ML-DFT-r2SCAN gives a (101̄1)-oriented Mg₁₀Zr₂Sc₄N₂O₃ surface [P6̄m2] a vacuum work function of 3.43 eV.